{"compound": "Zn in the Ag matrix (T = 400 K)", "method": "ML-r2SCAN", "free energy of grain boundary segregation [eV]": -0.13}
{"compound": "Cr in the Au matrix (T = 600 K)", "method": "ML-r2SCAN", "free energy of grain boundary segregation [eV]": -0.10}
{"compound": "F in the Co matrix (T = 850 K)", "method": "ML-r2SCAN", "free energy of grain boundary segregation [eV]": -1.25}
{"compound": "F in the Ni matrix (T = 750 K)", "method": "ML-r2SCAN", "free energy of grain boundary segregation [eV]": -1.43}
{"compound": "La in the Ni matrix (T = 700 K)", "method": "ML-r2SCAN", "free energy of grain boundary segregation [eV]": -2.20}
{"compound": "I in the Ru matrix (T = 650 K)", "method": "ML-r2SCAN", "free energy of grain boundary segregation [eV]": -1.43}
{"compound": "Y in the Ir matrix (T = 600 K)", "method": "ML-r2SCAN", "free energy of grain boundary segregation [eV]": -1.48}
{"compound": "O in the Cu matrix (T = 600 K)", "method": "ML-r2SCAN", "free energy of grain boundary segregation [eV]": -0.84}
{"compound": "S in the Pt matrix (T = 750 K)", "method": "ML-r2SCAN", "free energy of grain boundary segregation [eV]": -1.17}
{"compound": "N in Rh at 900 K", "method": "ML-r2SCAN", "free energy of grain boundary segregation [eV]": -0.84}
{"compound": "V in the Al matrix (T = 450 K)", "method": "ML-r2SCAN", "free energy of grain boundary segregation [eV]": -0.23}
{"compound": "P in Rh at 750 K", "method": "ML-r2SCAN", "free energy of grain boundary segregation [eV]": -1.46}
{"compound": "Be in the Al matrix (T = 550 K)", "method": "ML-r2SCAN", "free energy of grain boundary segregation [eV]": -0.38}
{"compound": "Li in the Ir matrix (T = 750 K)", "method": "ML-r2SCAN", "free energy of grain boundary segregation [eV]": -0.35}
{"compound": "S-doped hcp-Co at 450 K", "method": "ML-r2SCAN", "free energy of grain boundary segregation [eV]": -0.99}
{"compound": "Sb in Ni at 800 K", "method": "ML-r2SCAN", "free energy of grain boundary segregation [eV]": -0.72}
{"compound": "S in Al at 750 K", "method": "ML-r2SCAN", "free energy of grain boundary segregation [eV]": -1.03}
{"compound": "W in Al at 400 K", "method": "ML-r2SCAN", "free energy of grain boundary segregation [eV]": -0.37}
{"compound": "I in the Pt matrix (T = 600 K)", "method": "ML-r2SCAN", "free energy of grain boundary segregation [eV]": -1.03}
{"compound": "F in Au at 800 K", "method": "ML-r2SCAN", "free energy of grain boundary segregation [eV]": -0.43}
{"compound": "Ru-doped hcp-Co at 500 K", "method": "ML-r2SCAN", "free energy of grain boundary segregation [eV]": -0.20}
{"compound": "La in the Ag matrix (T = 700 K)", "method": "ML-r2SCAN", "free energy of grain boundary segregation [eV]": -0.91}
{"compound": "Cr in the Pt matrix (T = 700 K)", "method": "ML-r2SCAN", "free energy of grain boundary segregation [eV]": 0.07}
{"compound": "Mo in the Ni matrix (T = 650 K)", "method": "ML-r2SCAN", "free energy of grain boundary segregation [eV]": -0.28}
{"compound": "As in the Ru matrix (T = 600 K)", "method": "ML-r2SCAN", "free energy of grain boundary segregation [eV]": -0.95}
{"compound": "Br in Al at 850 K", "method": "ML-r2SCAN", "free energy of grain boundary segregation [eV]": -1.60}
{"compound": "Sb in the Mo matrix (T = 500 K)", "method": "ML-r2SCAN", "free energy of grain boundary segregation [eV]": -1.16}
{"compound": "Ge in the Cu matrix (T = 450 K)", "method": "ML-r2SCAN", "free energy of grain boundary segregation [eV]": -0.40}
{"compound": "Pt in Al at 900 K", "method": "ML-r2SCAN", "free energy of grain boundary segregation [eV]": -0.55}
{"compound": "Be in the Ta matrix (T = 500 K)", "method": "ML-r2SCAN", "free energy of grain boundary segregation [eV]": -1.78}
{"compound": "Sn in the W matrix (T = 700 K)", "method": "ML-r2SCAN", "free energy of grain boundary segregation [eV]": -1.54}
{"compound": "Cl in the Au matrix (T = 700 K)", "method": "ML-r2SCAN", "free energy of grain boundary segregation [eV]": -0.52}